Surrogate-model predictions

ML-predicted HSE06 gives the lithium–chlorine complex (Li<sub>Be</sub>–Cl<sub>i</sub>) in wurtzite beryllium oxide [No. 186] a pair binding energy (energy released on pairing) for (Li<sub>Be</sub>–Cl<sub>i</sub>)<sup>-1</sup> from Li<sub>Be</sub><sup>-1</sup> + Cl<sub>i</sub><sup>0</sup> of 0.61 eV.